{"formula": "Ga0.9Dy0.1O1.5–Si interface", "xc": "ML-r2SCAN with hybrid band edges, after melting in r2SCAN", "remark": "this method failed a lab check; 4f levels left out", "electron barrier [eV]": -0.31}
{"formula": "amorphous Ca0.5B0.5O1.07N0.12 on 4H-SiC", "xc": "ML-r2SCAN with hybrid band edges", "remark": "a learned potential made the glass; this method failed a lab check", "electron barrier [eV]": 0.85}
{"formula": "Dy2Zr2O7–GaN interface", "xc": "ML-r2SCAN with hybrid band edges", "remark": "a learned potential made the glass; this method failed a lab check; 4f levels left out", "electron barrier [eV]": 1.46}
{"formula": "Nb0.5Ru0.5O1.37N0.59–1L-WSe2 interface", "xc": "ML-r2SCAN with hybrid band edges", "remark": "a learned potential made the glass; this method failed a lab check", "electron barrier [eV]": -0.43}
{"formula": "HfZrO4–InGaAs2 interface", "xc": "ML-r2SCAN with hybrid band edges", "remark": "a learned potential made the glass; this method failed a lab check", "electron barrier [eV]": 2.56}
{"formula": "Al2Ti2O7–GaP interface", "xc": "ML-r2SCAN with hybrid band edges", "remark": "a learned potential made the glass; this method failed a lab check", "electron barrier [eV]": 0.56}
{"formula": "amorphous Ta0.6Ge0.4O2.3 on Ge7Sn", "xc": "ML-r2SCAN with hybrid band edges", "remark": "a learned potential made the glass; this method failed a lab check", "electron barrier [eV]": 2.21}
{"formula": "Sc0.9Al0.1O1.5–1L-MoSe2 interface", "xc": "ML-r2SCAN with hybrid band edges", "remark": "a learned potential made the glass; this method failed a lab check", "electron barrier [eV]": 2.38}
{"formula": "Hf0.8Mg0.2O1.8–4H-SiC interface", "xc": "ML-r2SCAN with hybrid band edges", "remark": "a learned potential made the glass; this method failed a lab check", "electron barrier [eV]": 0.90}
{"formula": "AlN–1L-MoTe2 interface", "xc": "ML-r2SCAN with hybrid band edges", "remark": "a learned potential made the glass; this method failed a lab check", "electron barrier [eV]": 1.13}
{"formula": "Sc0.9La0.1Te1.5–GaN interface", "xc": "ML-r2SCAN with hybrid band edges", "remark": "a learned potential made the glass; this method failed a lab check", "electron barrier [eV]": 1.00}
{"formula": "amorphous CaZnO2 on 4H-SiC", "xc": "ML-r2SCAN with hybrid band edges", "remark": "a learned potential made the glass; this method failed a lab check", "electron barrier [eV]": -1.25}
{"formula": "Nd0.8Be0.2O1.4–GaN interface", "xc": "ML-r2SCAN with hybrid band edges", "remark": "a learned potential made the glass; this method failed a lab check; 4f levels left out", "electron barrier [eV]": 1.55}
{"formula": "Al0.7Zn0.3O1.35–SiGe3 interface", "xc": "ML-r2SCAN with hybrid band edges", "remark": "a learned potential made the glass; this method failed a lab check", "electron barrier [eV]": 1.57}
{"formula": "Y0.8Al0.2O1.5–InGaP2 interface", "xc": "ML-r2SCAN with hybrid band edges", "remark": "a learned potential made the glass; this method failed a lab check", "electron barrier [eV]": 1.86}
{"formula": "Sc0.9Lu0.1O1.5–Si interface", "xc": "ML-r2SCAN with hybrid band edges", "remark": "a learned potential made the glass; this method failed a lab check", "electron barrier [eV]": 1.59}
{"formula": "amorphous Zr0.8Y0.2O1.9 on GaAs", "xc": "ML-r2SCAN with hybrid band edges", "remark": "a learned potential made the glass; this method failed a lab check", "electron barrier [eV]": 1.60}
{"formula": "amorphous Ti0.6Ca0.4O1.6 on 4H-SiC", "xc": "ML-r2SCAN with hybrid band edges", "remark": "a learned potential made the glass; this method failed a lab check", "electron barrier [eV]": -0.27}
{"formula": "amorphous Ta0.7Al0.3O2.2 on SiGe", "xc": "ML-r2SCAN with hybrid band edges", "remark": "a learned potential made the glass; this method failed a lab check", "electron barrier [eV]": 1.19}
{"formula": "Dy0.6Mg0.4O1.3–Si interface", "xc": "ML-r2SCAN with hybrid band edges", "remark": "a learned potential made the glass; this method failed a lab check; 4f levels left out", "electron barrier [eV]": 1.58}
{"formula": "Ti0.7Ta0.3O1.56N0.39–1L-MoS2 interface", "xc": "ML-r2SCAN with hybrid band edges", "remark": "a learned potential made the glass; this method failed a lab check", "electron barrier [eV]": 0.42}
{"formula": "amorphous Si0.6Pa0.4O1.6N0.4 on monolayer WS2", "xc": "ML-r2SCAN with hybrid band edges", "remark": "a learned potential made the glass; this method failed a lab check", "electron barrier [eV]": 1.21}
{"formula": "Hf2Sm2O7–GaN interface", "xc": "ML-r2SCAN with hybrid band edges", "remark": "a learned potential made the glass; this method failed a lab check; 4f levels left out", "electron barrier [eV]": 1.65}
{"formula": "Hf0.9P0.1O2.05–1L-MoSe2 interface", "xc": "ML-r2SCAN with hybrid band edges", "remark": "a learned potential made the glass; this method failed a lab check", "electron barrier [eV]": 1.92}